a-Zr0.58K0.25B0.17O1.54 was studied in ML-r²SCAN+rVV10 (remark: a learned potential made the glass), where its mass per unit volume equals 4.29 g/cm3.
a-Hf0.78Al0.17Sr0.05OxNy (N/(N+O) = 0.35) was studied in ML-r²SCAN+rVV10 (remark: a learned potential made the glass), where its mass per unit volume equals 8.72 g/cm3.
a-Ca0.55Ge0.45OxNy (N/(N+O) = 0.18) was studied in ML-r²SCAN+rVV10 (remark: a learned potential made the glass), where its mass per unit volume equals 3.83 g/cm3.
Within ML-r²SCAN+rVV10, a-Ga0.8Zn0.2O1.4 (remark: a learned potential made the glass) is found to have a mass per unit volume of 5.25 g/cm3.
a-Ta0.87Si0.11Bi0.02O2.425 was studied in ML-r²SCAN+rVV10 (remark: a learned potential made the glass), where its mass per unit volume equals 6.92 g/cm3.
a-Y0.72Mg0.17Si0.08P0.03O1.485 was studied in ML-r²SCAN+rVV10 (remark: a learned potential made the glass), where its mass per unit volume equals 4.66 g/cm3.
Within ML-r2SCAN meta-GGA, a-Al4B24Si69W3 (remark: a learned potential made the glass) is found to have a mass per unit volume of 4.24 g/cm3.
Within ML-r²SCAN+rVV10, amorphous As54Hf46 oxide (remark: a learned potential made the glass) is found to have a mass per unit volume of 6.17 g/cm3.
a-Ti0.68B0.32O1.84 was studied in ML-r²SCAN+rVV10 (remark: a learned potential made the glass), where its mass per unit volume equals 3.34 g/cm3.
Within ML-r²SCAN+rVV10, amorphous Si27As45Sb4Se24 (remark: a learned potential made the glass) is found to have a mass per unit volume of 3.98 g/cm3.
Within ML-r²SCAN+rVV10, a-Al0.6Hf0.31Nb0.09O1.745 (remark: a learned potential made the glass) is found to have a mass per unit volume of 5.70 g/cm3.
Within ML-r²SCAN+rVV10, a-Zr0.89Lu0.11OxNy (N/(N+O) = 0.36) (remark: a learned potential made the glass) is found to have a mass per unit volume of 6.01 g/cm3.
Within ML-r²SCAN+rVV10, a-Ge22Sb4Se6Te68 (remark: a learned potential made the glass) is found to have a mass per unit volume of 5.40 g/cm3.
a-Si0.63Al0.21Zr0.16OxNy (N/(N+O) = 0.51) was studied in ML-r²SCAN+rVV10 (remark: a learned potential made the glass), where its mass per unit volume equals 3.37 g/cm3.
Within ML-r²SCAN+rVV10, a-Al0.41Ti0.29Hf0.17La0.13O1.73 (remark: a learned potential made the glass) is found to have a mass per unit volume of 5.15 g/cm3.
Within ML-r2SCAN meta-GGA, a-P59Zn41 (remark: a learned potential made the glass) is found to have a mass per unit volume of 4.15 g/cm3.